# Surrogate-model predictions for known or invented materials (not first-principles results)

orthorhombic Ba₃Zn₂As₃ (space group Cmcm, No. 63) by ML-r2SCAN+rVV10 → resistivity times mean free path along best axis 34 ×10⁻¹⁶ Ω m²
trigonal Zr₁₀Nb₂Al₈Pd (space group P3̄1m, No. 162) by ML-DFT-r2SCAN → resistivity times mean free path along best axis 19 ×10⁻¹⁶ Ω m²
La4BiGeC (space group Cmcm) by ML-DFT-r2SCAN → resistivity times mean free path along best axis 31 ×10⁻¹⁶ Ω m²
monoclinic Zn₁₅GaGe₂Au₁₂ (space group C2, No. 5) by ML-DFT-r2SCAN → resistivity times mean free path along best axis 15 ×10⁻¹⁶ Ω m²
monoclinic Lu₃IrC₄ (space group C2/m, No. 12) by ML-DFT-r2SCAN → resistivity times mean free path along best axis 28 ×10⁻¹⁶ Ω m²
tetragonal Ga₅Ge₂Sn (space group I4/mcm, No. 140) by ML-DFT-r2SCAN → resistivity times mean free path along best axis 11 ×10⁻¹⁶ Ω m²
TiPu2PN5 (space group I4/mcm) by ML-DFT-r2SCAN → resistivity times mean free path along best axis 155 ×10⁻¹⁶ Ω m²
rhombohedral CdZrZn₁₇ (space group R3m, No. 160) by ML-DFT-r2SCAN → resistivity times mean free path along best axis 21 ×10⁻¹⁶ Ω m²